Output of a DFT surrogate for materials that may not exist (not calculations):

BeAlBS4 (P-1) was studied in ML-r2SCAN, without spin-orbit coupling, over all directions, where its electron band mass equals 0.56 m₀.
the Ir (001)/Ta<sub>2</sub>O<sub>5</sub> (110) interface was studied in ML-r2SCAN+rVV10 (remark: this method failed a lab check), where its reversible work per unit area to separate the interface into two free surfaces equals 1.46 J m-2.
amorphous Ba<sub>0.5</sub>Bi<sub>0.28</sub>Zn<sub>0.22</sub>O<sub>1.14</sub> was studied in ML-r2SCAN (remark: a learned potential made the glass), where its static dielectric constant equals 15.6.
Hf<sub>8</sub>Th<sub>8</sub>Os<sub>7</sub>Ru (#216) was studied in ML-r2SCAN, where its estimated VBM–CBM gap equals 0.00 eV.
Within ML-r2SCAN, a neutral missing vanadium atom in Cs<sub>2</sub>Ag<sub>2</sub>VTe<sub>4</sub> (#21) (V-rich) is found to have a ΔE<sub>f</sub> of 2.37 eV.
The (116) face of Ti<sub>4</sub>Ga<sub>3</sub>Ge<sub>5</sub> (#119) was studied in ML-RPBE, where its energy of hydrogen adsorption with the revised Perdew–Burke–Ernzerhof (RPBE) functional equals -0.18 eV.
Within ML-r2SCAN, LaY<sub>7</sub>H<sub>8</sub>O<sub>16</sub> (#36) is found to have a κ<sub>L</sub> (avg., isotopically pure, 300 K, r2SCAN-BTE) of 3.4 W m-1 K-1.
Within ML-r2SCAN, the (01-15) face of AgMo (#166) is found to have a surface formation energy of 1.59 J m-2.
a crystalline MoZrN<sub>2</sub> electrode on a-Al<sub>2</sub>O<sub>3</sub>, with 2 O/nm² at the interface was studied in ML-r2SCAN (remark: a learned potential made the glass; this method failed a lab check), where its effective workfunction Φ<sub>eff</sub> equals 4.40 eV.
Within ML-r2SCAN, ZrRh<sub>3</sub>/InP (110) is found to have a specific interfacial energy of -0.16 J m-2.
Within an ML model of a dielectric-dependent hybrid+SOC, KTa0.25Sb0.75O3/SrZr0.5Sn0.5O3 on SrTiO3(001) (remark: this method failed a lab check) is found to have a band offset CBM(second layer) − CBM(first layer) of 3.62 eV.
the rhombohedral Bi (0001)/α-Zn<sub>2</sub>SiO<sub>4</sub> (21-31) interface was studied in ML-r2SCAN+rVV10 (remark: this method failed a lab check), where its work per unit area to separate the interface into two free surfaces equals 0.60 J m-2.